Surrogate-model predictions

Ti$_{5}$Si$_{3}$(10$\bar{1}$1) (P6$_{3}$/mcm)/Tb(10$\bar{1}$0) (P6$_{3}$/mmc) interface
functional: surrogate r2SCAN+rVV10
separation work: 2.8 J m⁻²

I4/mcm V5Si3(110) on Pm-3m HfRu(110)
functional: surrogate r2SCAN+rVV10
separation work: 4.2 J m⁻²

Pm-3m LuMg(100) on R-3m RbSmO2(10-14)
functional: surrogate r2SCAN+rVV10
remark: this method failed a lab check: work of separation
separation work: 1.8 J m⁻²

InSb(110) (F$\bar{4}$3m)/HfS$_{3}$(001) (P2$_{1}$/m) interface
functional: surrogate r2SCAN+rVV10
separation work: 0.2 J m⁻²